At the ML-r²SCAN level, rhombohedral RaRh4Ge8 [No. 166] shows a max. plasma freq. of 3.45 eV.
At the ML-r²SCAN level, tetragonal WSr6In [No. 123] shows a max. plasma freq. of 2.10 eV.
According to ML-r²SCAN, orthorhombic PtNb2Ru5B2 [No. 65] has a max. plasma freq. of 4.90 eV.
According to ML-r²SCAN, Co2Ni6Ag3 [R-3m] has a max. plasma freq. of 6.89 eV.
According to ML-r²SCAN, monoclinic NaZr3C4 [No. 13] has a max. plasma freq. of 3.83 eV.
According to ML-r²SCAN, orthorhombic Th2Mg2SnAu [No. 57] has a max. plasma freq. of 3.23 eV.
At the ML-r2SCAN+rVV10 level, monoclinic Zr4GaTe2Ni [No. 10] shows a max. plasma freq. of 3.00 eV.
According to ML-r²SCAN, triclinic Hf3NiIr2MgAl2 [No. 2] has a max. plasma freq. of 4.00 eV.